Surrogate-model predictions

Tm(0001)/Re(0001) interface | estimated r²SCAN+rVV10 | W_sep 3.96 J m⁻²
Fm-3m DyH2(110) on Pna21 CdP2(100) | estimated r²SCAN+rVV10 (remark: this method failed a lab check: work of separation) | W_sep 1.2 J m⁻²